Machine-learning estimates, not calculations

orthorhombic YF₃ (Pnma), migration of the antimony interstitial, charge state +5 by ML-predicted r2SCAN → migration barrier 2.55 eV